ML estimates for materials that may not exist (not first-principles results).

film of W (110) on ZnO (11−20) (wurtzite structure) / ML-r²SCAN+rVV10 with HSE06 band edges / Schottky barrier height for electrons: -0.2 eV
film of Mo (110) on LiTaO3 (10−10) (lithium niobate structure) / ML-r²SCAN+rVV10 with HSE06 band edges / Schottky barrier height for electrons: 1.0 eV
Mo(110) on LiAlO2(100) (γ-LiAlO2 structure) / ML-r²SCAN+rVV10 with HSE06 band edges / Schottky barrier height for electrons: 2.2 eV
film of Sn (100) on YVO4 (100) (zircon structure) / ML-r²SCAN+rVV10 with HSE06 band edges / Schottky barrier height for electrons: 0.3 eV
Pd(111) on TeO2(100) (paratellurite structure) / ML-r²SCAN+rVV10 with HSE06 band edges / Schottky barrier height for electrons: 2.1 eV
film of NiAl (110) on TiO2 (001) (brookite structure) / ML-r²SCAN+rVV10 with HSE06 band edges / Schottky barrier height for electrons: 0.4 eV
film of Ir (111) on PbF2 (110) (fluorite structure) / ML-r²SCAN+rVV10 with HSE06 band edges / Schottky barrier height for electrons: 2.9 eV
Cu3Au(111) on SrO(001) (rock salt structure) / ML-r²SCAN+rVV10 with HSE06 band edges / Schottky barrier height for electrons: 2.6 eV
film of Au (001) on SrO (110) (rock salt structure) / ML-r²SCAN+rVV10 with HSE06 band edges / Schottky barrier height for electrons: 2.4 eV
film of Au (111) on Sr2TiO4 (001) (K2NiF4 structure) / ML-r²SCAN+rVV10 with HSE06 band edges / Schottky barrier height for electrons: 2.1 eV
film of In (101) on Ti-terminated PbTiO3 (100) (tetragonal perovskite structure) / ML-r²SCAN+rVV10 with HSE06 band edges / Schottky barrier height for electrons: 0.6 eV
film of Pt (001) on Li2SiO3 (100) (lithium metasilicate structure) / ML-r²SCAN+rVV10 with HSE06 band edges / Schottky barrier height for electrons: 4.0 eV
film of Pb (111) on InTaO4 (−111) (wolframite structure) / ML-r²SCAN+rVV10 with HSE06 band edges / Schottky barrier height for electrons: 1.9 eV
film of Ni (001) on LaScO3 (001) (orthorhombic perovskite structure) / ML-r²SCAN+rVV10 with HSE06 band edges / Schottky barrier height for electrons: 2.3 eV
film of Tl (0001) on YF3 (001) (β-YF3 structure) / ML-r²SCAN+rVV10 with HSE06 band edges / Schottky barrier height for electrons: 3.8 eV
TiAl(101) on Pb-ended PbTiO3(100) (tetragonal perovskite structure) / ML-r²SCAN+rVV10 with HSE06 band edges / Schottky barrier height for electrons: 0.6 eV